Surrogate-model predictions

{"compound": "bixbyite In₂O₃", "space_group": "Ia3̄", "system": "interstitial Mo diffusion, charge state +2", "method": "ML-HSE", "migration barrier [eV]": 1.64}
{"compound": "diamond cubic Si", "space_group": "Fd-3m", "system": "In on Si's site next to Zn on Si's site", "method": "surrogate HSE", "remark": "shallow levels aren't counted", "(+1/0) thermodynamic transition level above the valence band edge [eV]": 0.01}
{"compound": "rutile GeO₂", "space_group": "P4₂/mnm", "system": "defect pair of a substitutional Ga impurity at the Ge site and a substitutional C impurity at the O site (Ga(Ge)–C(O))", "method": "ML-HSE", "Eb for EF = Ev + Eg/2 (isolated defects minus complex) [eV]": 1.02}
{"compound": "hafnon (HfSiO₄)", "system": "defect pair of a substitutional Ta impurity at the Hf site and a substitutional Al impurity at the Hf site (Ta(Hf)–Al(Hf))", "method": "ML-predicted HSE", "Eb for Al(Hf)⁻¹ + Ta(Hf)⁺¹ ⇌ (Al(Hf)-Ta(Hf))⁰ (isolated defects minus complex) [eV]": 0.38}
{"compound": "anatase TiO2", "space_group": "I41/amd", "system": "Na on Ti's site next to interstitial C", "method": "ML-predicted HSE", "Eb for Fermi level at the host's own trapped hole's level (isolated defects minus complex) [eV]": -0.04}
{"compound": "2H-WS₂", "space_group": "P6₃/mmc", "system": "defect pair of a substitutional Al impurity at the W site and a substitutional Al impurity at the W site (Al(W)–Al(W))", "method": "estimated HSE", "Eb for neutral pair from neutral constituents (isolated defects minus complex) [eV]": -0.31}
{"compound": "theta-Al₂O₃", "system": "defect pair of a substitutional Hf impurity at the Al site and a substitutional C impurity at the O site (Hf(Al)–C(O))", "method": "estimated HSE", "Eb for C(O)⁺² + Hf(Al)⁺¹ ⇌ (C(O)-Hf(Al))⁺³ (isolated defects minus complex) [eV]": -1}
{"compound": "wurtzite GaN", "space_group": "P63mc", "system": "Y on Ga's site next to a vacancy of N", "method": "ML-HSE", "remark": "shallow levels aren't counted", "(0/−1) thermodynamic transition level above the valence band edge [eV]": 3.1}
{"compound": "4H-SiC", "space_group": "P6₃mc", "system": "defect pair of an interstitial N atom and a substitutional Br impurity at the C site (Nᵢ–Br(C))", "method": "ML-estimated HSE", "Eb for Br(C)⁰ + Nᵢ⁻¹ ⇌ (Br(C)-Nᵢ)⁻¹ (isolated defects minus complex) [eV]": 0.84}
{"compound": "cubic BAs", "system": "defect pair of a substitutional Sn impurity at the B site and a substitutional N impurity at the As site (Sn(B)–N(As))", "method": "surrogate HSE", "Eb for N(As)⁻¹ + Sn(B)⁺¹ ⇌ (N(As)-Sn(B))⁰ (isolated defects minus complex) [eV]": 1.5}
{"compound": "zinc-blende ZnS", "space_group": "F4̄3m", "system": "defect pair of an interstitial Ni atom and an interstitial Na atom (Niᵢ–Naᵢ)", "method": "surrogate HSE", "Eb for Naᵢ⁺¹ + Niᵢ⁺² ⇌ (Naᵢ-Niᵢ)⁺³ (isolated defects minus complex) [eV]": -0.81}
{"compound": "monoclinic ZrO₂", "space_group": "P2₁/c", "system": "defect pair of a substitutional Si impurity at the O site and a substitutional F impurity at the O site (Si(O)–F(O))", "method": "estimated HSE", "remark": "shallow levels aren't counted", "(+7/+5) thermodynamic transition level above the valence band edge [eV]": 2.15}